A fitted model's guesses for materials that may not exist (not simulated directly).

crystal & space group & case & functional & remark & formation energy with the Fermi level at midgap [eV] \\
\hline
Sr2LaSbO6 & R-3 & Si at the Sb position (Si_Sb), in the growth regime where the defect forms most readily & ML-r2SCAN with HSE06 band edges & further charges may be stable & 1.93 \\
ZnSnP14 & Pnma & Ge on P's site, in the growth that favours it most & ML-r2SCAN with HSE06 band edges & further charges may be stable & 0.66 \\
Ca3Gd2Si3O12 & Ia-3d & Ca monovacancy (V_Ca), in the growth regime where the defect forms most readily & ML-r2SCAN with HSE06 band edges & further charges may be stable & 0.71 \\
ordered Ga0.875Al0.125As & F-43m & Ni at the Ga position (Ni_Ga), in the growth regime where the defect forms most readily & ML-r2SCAN with HSE06 band edges & further charges may be stable & 1.13 \\